Within ML-r²SCAN+U, the (121) surface plane of AmPrO$_3$ (Pnma) is found to have a surface energy of 1.0 J/m².
Within ML-r²SCAN, Pt8NiSi4B2 (I-42m) is found to have a bulk modulus of 214 GPa.
Au$_5$Ag$_2$Y$_4$ (P1) was studied in ML-r²SCAN, where its plasma frequency equals 3.5 eV.
amorphous As24Ga9S67 was studied in ML-r²SCAN+D3 (remark: a learned potential made the glass), where its formation energy equals -0.1 eV/atom.
The point defect F$_{Se}$ in ZnCd$_2$Te$_2$Se (Cmc2$_1$) (in the growth that favours it most) was studied in ML-r²SCAN+rVV10 with HSE06 band edges (remark: further charges may be stable), where its formation energy with Fermi level in mid gap equals 1.2 eV.
HgSn(BO3)2 (R-3) was studied in ML-r²SCAN, where its hole mass equals 1.9 m_e.
The (100) surface plane of ZnP$_2$Cl (P2$_1$/c) was studied in ML-r²SCAN+rVV10, where its ionization potential equals 6.0 eV.
The neutral point defect V$_{Zr}$ in ZrB$_{12}$ (Fm$\bar{3}$m) (Zr-rich) was studied in ML-r²SCAN, where its formation energy equals 5.0 eV.
YbIn2 (Pmc21) was studied in ML-r²SCAN, where its estimated band gap equals 0.0 eV.
Within ML-HSE06, MnCu$_2$F$_6$ (P2$_1$/c) is found to have an estimated band gap of 3.0 eV.
Al$_2$Mg$_9$Sr (I4$_1$/amd) was studied in ML-r²SCAN, where its formation energy equals 0.0 eV per atom.
Within ML-r²SCAN, Ni$_{12}$TaZrP$_6$ (Pnma) is found to have a resistivity at 300 K of 105 μΩ cm.